Estimates from a network trained on simulations

Q: What does ML-DFT-r2SCAN give for CaBAsO5 (P3121)?
A: The largest piezoelectric energy harvesting (PEH) figure of merit is 1.76 GPa.

Task: estimate the ML-DFT-r2SCAN result for Ag3Ge5N6 (I-43m).
Answer: largest piezoelectric energy harvesting (PEH) figure of merit 0.16 GPa

Task: estimate the ML-r2SCAN and HSE06 result for Cd7Cl2F12 (P-6).
Answer: largest piezoelectric energy harvesting (PEH) figure of merit 1.71 GPa

Task: estimate the ML-r2SCAN+rVV10 and r2SCAN result for CaNa4Se6Si2 (C2).
Answer: largest piezoelectric energy harvesting (PEH) figure of merit 0.04 GPa

Task: estimate the ML-r2SCAN+rVV10 and r2SCAN result for Bi6O6Pb12Te (P-6m2).
Answer: largest piezoelectric energy harvesting (PEH) figure of merit 0.17 GPa

Task: estimate the ML-DFT-r2SCAN result for CuScS2 (I-42d).
Answer: largest piezoelectric energy harvesting (PEH) figure of merit 0.26 GPa

Task: estimate the ML-r2SCAN+rVV10 and r2SCAN result for SrY2Te4 (I-42d).
Answer: largest piezoelectric energy harvesting (PEH) figure of merit 0.98 GPa

Task: estimate the ML-DFT-r2SCAN result for ordered Hf0.9375Zr0.0625O2 (P1).
Answer: largest piezoelectric energy harvesting (PEH) figure of merit 2.50 GPa

Q: What does ML-DFT-r2SCAN give for BaIr2As2O7 (R32)?
A: The largest piezoelectric energy harvesting (PEH) figure of merit is 1.30 GPa.

Q: What does ML-DFT-r2SCAN give for BInO4Sr (Ccc2)?
A: The largest piezoelectric energy harvesting (PEH) figure of merit is 2.59 GPa.

Task: estimate the ML-DFT-r2SCAN result for Li8O6Ti (P63cm).
Answer: largest piezoelectric energy harvesting (PEH) figure of merit 0.02 GPa

Task: estimate the ML-r2SCAN and HSE06 result for Ba9Cu3O25PbSi6 (Fmm2).
Answer: largest piezoelectric energy harvesting (PEH) figure of merit 1.23 GPa

Task: estimate the ML-DFT-r2SCAN result for AsCuS2 (I-42d).
Answer: largest piezoelectric energy harvesting (PEH) figure of merit 0.26 GPa

Q: What does ML-DFT-r2SCAN give for AgCNH2O2 (I-42d)?
A: The largest piezoelectric energy harvesting (PEH) figure of merit is 0.42 GPa.

Q: What does ML-r2SCAN+U and HSE06 give for Gd3La13O24 (C2)?
A: The largest piezoelectric energy harvesting (PEH) figure of merit is 0.00 GPa.

Q: What does ML-r2SCAN+rVV10 and r2SCAN give for BiCrSTe2 (R3m)?
A: The largest piezoelectric energy harvesting (PEH) figure of merit is 0.43 GPa.